Estimates from a network trained on simulations.

When Tm (0001) on a Ge₂Sb₂Te₅ (0001) substrate is calculated with ML-r²SCAN+rVV10 with HSE06 band edges (remark: this method failed a lab check; 4f levels left out), the electron Schottky barrier is 0.0 eV.
We ran ML-DFT (r2SCAN) on Cu₂PdSc₂ (C2/m, monoclinic) and found that its ωp is 3.5 eV.
When amorphous Co69Zn31 oxide is calculated with ML-r²SCAN+rVV10 (remark: a learned potential made the glass), the density is 5.6 g/cm3.
We ran ML-r²SCAN+rVV10 on double-layer HfSeTe (remark: this method failed a lab check) and found that its work of adhesion is 0.29 J/m^2.